Estimates only: a machine-learned model predicted what each named method would give, and no value below is a calculation or measurement. Some random noise has been added.

Within the estimated r2SCAN meta-GGA approximation, the energy of segregation (dopant at the optimal interface site minus dopant in the semiconductor) for one Zr atom in an interstitial position placed at the Sc3Si5 (AlB2 type with ordered vacancies)-on-Si(100) interface (remark: an idealized interface) takes the value about -1.39 eV.
For Cl at an interstitial site at the interface between CuAl (relaxed from COD 9017528) and Si(100) (remark: an idealized interface), the estimated r2SCAN meta-GGA interfacial segregation energy (energy at the preferred interface site, taking the semiconductor interior as zero) is -1.9 eV.
This section concerns an extra Li atom between lattice sites at the interface between GdSi (FeB type) and Si(110) (remark: an idealized interface), whose segregation energy in estimated r2SCAN meta-GGA is -0.07 eV.
Checked the estimated r2SCAN meta-GGA segregation energy (energy change on moving the dopant from inside the semiconductor to its most stable interface site) for WGe2 on Si(111) with substitutional C at the interface (remark: an idealized interface) and got -0.6 eV.
Based on estimated r2SCAN meta-GGA, the segregation energy (final minus initial energy as the dopant leaves the semiconductor interior for the best interface site) for a single H interstitial located at the Ge(111)/Ag boundary (remark: an idealized interface) is estimated at -0.70 eV.
The estimated r2SCAN meta-GGA prediction for the dopant segregation energy of S occupying one Si site at the interface between TaYO4 and Si(100) (remark: an idealized interface; a learned potential made the glass) is about -1.1 eV.
Estimated r2SCAN meta-GGA predicts the interfacial dopant segregation energy for S at an interstitial site at the interface of Si(100) with an overlayer of La2O3 (remark: an idealized interface; a learned potential made the glass) to be about -3.05 eV.
The estimated r2SCAN meta-GGA prediction for the energy of segregation (dopant at the optimal interface site minus dopant in the semiconductor) of a single B atom replacing Si at the boundary between SiGe(110) and a film of TiAl (remark: an idealized interface) is -0.8 eV.
